Learned estimates of DFT results for materials that may not exist (not first-principles results):

| Crystal | Space group | Method | Predicted electronic band gap [eV] |
|---|---|---|---|
| P4H8GeO8 | No. 14 | ML-HSE06 | 6.85 |
| Na4MoSe5 | No. 166 | ML-HSE06 | 0.23 |